A fitted model's guesses for known or invented materials:

C7H12Cl6N6O6 (C2)
functional: ML-DFT-HSE06
estimated band-gap energy: 5.12 eV

HoHBr2 (P63/mmc)
functional: ML-HSE06+D3
remark: 4f levels left out
estimated band-gap energy: 4.72 eV

MnTa3(SeO4)6 (P1)
functional: ML-DFT-HSE06
estimated band-gap energy: 3.00 eV

HfCuBi (I4/mmm)
functional: ML-DFT-HSE06
estimated band-gap energy: 0.00 eV

Rb6Au2I3Cl (C2/m)
functional: ML-DFT-HSE06
estimated band-gap energy: 3.99 eV

Ag3NbSe2S2 (F-43m)
functional: ML-DFT-HSE06
estimated band-gap energy: 2.33 eV

NiZr2O5 (C2/c)
functional: ML-DFT-HSE06
estimated band-gap energy: 4.67 eV

Y4NbO8 (C2/m)
functional: ML-DFT-HSE06
estimated band-gap energy: 1.73 eV

InYO3 (Pnma)
functional: ML-DFT-HSE06
estimated band-gap energy: 4.26 eV

AlOF (P42/m)
functional: ML-DFT-HSE06
estimated band-gap energy: 7.22 eV

Fr2NbF7 (C2/c)
functional: ML-DFT-HSE06
estimated band-gap energy: 6.66 eV

ZnSb2Se4 (R-3m)
functional: ML-DFT-HSE06
estimated band-gap energy: 0.55 eV